Properties predicted by machine learning for possibly hypothetical materials:

Calculations on Au7 Rb3 (0 0 1) [Cmmm] with ML-RPBE yield a CH₃ adsorption energy (RPBE) of 0.93 eV.

With ML-r2SCAN, we obtain for Sr2Ga3Al [R-3] a predicted VBM–CBM gap of 0.00 eV.

With ML-r2SCAN, we obtain for O4 Sc2 Sn1 (2 0 1̄) [C2/c] a surface formation energy of 0.55 J m-2.

Calculations on the SrCaSn(101) [Pnma]/CuAu(101) [P4/mmm] interface with ML-r2SCAN+rVV10 (remark: this method failed a lab check) yield a separation work of 1.82 J m-2.

Calculations on Al1 Bi1 I5 Na1 [P2₁/m] with ML-r2SCAN+rVV10 yield a predicted VBM–CBM gap of 1.91 eV.

Calculations on the Ti(101̄0)/monolayer h-BN junction with ML-r2SCAN+rVV10 yield a work per unit area to rigidly separate the interface of 1.61 J m-2.

With ML-r2SCAN, we obtain for Sn3 Zr5 (4 1 1) [I4/mcm] a surface formation energy of 1.59 J m-2.

Calculations on NdPt₂(110) [Fd3̄m]/InP(111)B [F4̄3m] with ML-r2SCAN+rVV10 with HSE06 band edges (remark: this method failed a lab check; 4f levels left out) yield an n-type barrier height of 0.37 eV.

Calculations on the GaSb/In₀.₄₃₇₅Ga₀.₅₆₂₅As₀.₂₅Sb₀.₇₅ interface, (001) orientation, at the in-plane lattice constant of GaAs with ML-HSE06+SOC (remark: this method failed a lab check) yield a valence band discontinuity ΔEv (positive if higher in the first layer) of 0.06 eV.

Calculations on migration of the Pr vacancy in Cr1 O6 Pr1 Te1 [P3̄1c] (ion charge: 3, path: the easiest) with ML-HSE06 on a learned potential's paths yield an activation barrier for hopping of 3.56 eV.

Calculations on amorphous Zn63Si27Sn10 oxide with ML-r2SCAN+rVV10 (remark: a learned potential made the glass) yield an elastic modulus (E) of 90 GPa.

With ML-r2SCAN, we obtain for an amorphous SiO₂/HfO₂ gate stack with 75% Ca–25% Ga oxide dipole layer (remark: a learned potential made the glass; this method failed a lab check; the HfO2 is largely crystalline) a threshold voltage shift of -0.661 V.

With ML-r2SCAN, we obtain for Na2 Ta1 V1 [Pmma] an ωp of 3.28 eV.

With ML-r2SCAN, we obtain for PbPoO3 [I4/m] a high-frequency dielectric constant ε∞ (r2SCAN) of 5.35.

With ML-r2SCAN, we obtain for As2 Eu2 F8 Nb1 Zn3 [P2₁/m] a bulk modulus B of 64 GPa.

Calculations on a dilute Ga solute in Hf [Im-3m] with ML-r2SCAN yield a solution energy E_sol (elemental solute reference) of -0.62 eV.